K2Ga2Sc2O7 in Pmn21
functional: ML-DFT (r2SCAN)
shear elastic modulus: 48.8 GPa

monoclinic ordered Hg0.5Cd0.5I2 in #10
functional: ML-r²SCAN and r²SCAN+rVV10
ε∞: 5.24

monoclinic DyInBiCl3O12 in #4, F replacing O (FO)
functional: ML-DD-RSH-CAM
remark: further charges may be stable; 4f levels left out
trap level Et − Ev (+/0): 3.59 eV

orthorhombic ordered W0.5Mo0.5S2 in #35, F replacing S (FS), defect formation energy minimized over growth conditions
functional: ML-r²SCAN+rVV10 with HSE06 band edges
remark: further charges may be stable
formation energy (EF = Eg/2): 1.46 eV

orthorhombic EuScO3 in #74
functional: ML-r²SCAN+U
effective mass of electrons: 16.8 m_e

Ni(001)/rock salt-structured KCl(001) interface
functional: ML-r²SCAN+rVV10
remark: this method failed a lab check
ideal work of separation: 0.51 J/m^2

crystalline V3MoN4 on amorphous HfO2
functional: ML-DFT (r2SCAN)
remark: a learned potential made the glass; this method failed a lab check
effective work function (EWF): 3.99 eV

monoclinic C16H10N4O8Zn2 in #14
functional: ML-r²SCAN+rVV10
effective mass of electrons: 10.1 m_e

monoclinic Cd3AsCl3 in #6, (101)-oriented surface, from the bulk band edges
functional: ML-hybrid DFT (HSE06)
valence band maximum below the vacuum level: 6.14 eV

Mg3CoY3 in C2/m
functional: ML-DFT (r2SCAN)
formation energy per atom: -0.04 eV/atom

monoclinic Sr3BiO5 in #9
functional: ML-DFT (r2SCAN)
hole effective mass mh*: 3.5 m_e

BiCu3Se3 in R-3
functional: ML-DFT (r2SCAN)
effective mass of electrons: 0.31 m_e

hexagonal CdMn6P4 in #187, neutral Cd vacancy defect (VCd), Cd-rich limit
functional: ML-DFT (r2SCAN)
formation enthalpy: 0.79 eV

cubic MgGe2S5 in #227
functional: ML-hybrid DFT (HSE06)
ε∞: 5.46

Ba(110)/anti-CdI2-structured Ta2C(01−12) interface
functional: ML-r²SCAN+rVV10
remark: this method failed a lab check
ideal work of separation: 1.83 J/m^2

rhombohedral Ti3OCl in #160, (11-26)-oriented surface
functional: ML-DFT (r2SCAN)
work function Φ: 3.51 eV